ML-r2SCAN+rVV10 gives amorphous Al91Sr9 oxynitride with 41% N (remark: a learned potential made the glass) a density of 3.3 g/cc.
ML-r2SCAN+D3 gives amorphous gallium-germanium-antimony-tellurium-sulfur (10 at.% Ga, 6 at.% Ge, 41 at.% Sb, 12 at.% Te and 31 at.% S) (remark: a learned potential made the glass) an estimated band gap (tail states excluded) of 1.2 eV.
ML-r2SCAN on a learned potential's paths gives Ge migration by the interstitial mechanism in SrGa2GeSiO8 [C2/c] (charge: 2, path: the easiest) an activation barrier for hopping of 0.8 eV.
ML-r2SCAN+rVV10 predicts that B$_2$CdSe$_4$ [#82] has an E$_f$ of -0.3 eV atom⁻¹.
ML-r2SCAN+D4 gives Ag$_3$Ba$_4$Te [#6] an E$_f$ of -0.7 eV atom⁻¹.
ML-r2SCAN gives Ca$_2$CuRh$_6$ [#164] an E$_f$ of -0.2 eV atom⁻¹.
ML-r2SCAN gives a (10$\bar{1}$) slab of As$_3$CaF$_3$H$_9$K [#1] a VBM depth below vacuum of 5.2 eV.
ML-r2SCAN predicts that Er$_3$GaNi [#146] has an E$_f$ of -0.5 eV atom⁻¹.
ML-HSE06 predicts that Ag$_4$Br$_{15}$Cs$_4$LaSr$_2$ [#1] has an estimated bandgap energy of 4.0 eV.
ML-r2SCAN predicts that Nb$_{15}$Sb$_5$Sn$_3$Y [#38] has an E$_f$ of -0.3 eV atom⁻¹.
ML-r2SCAN+rVV10 gives an AgMg(110) coating on RuO$_2$(101) (remark: this method failed a lab check) a work of separation of 2.5 J/m^2.
an ML model of the study of a defect (r2SCAN, against HSE06's band edges, with one trapped carrier's self-interaction removed) gives Mo on Ge's site in MgIn2GeN4 [I-42m] (remark: further charges may be stable) a defect formation energy at mid-gap under the most favorable growth conditions of -0.8 eV.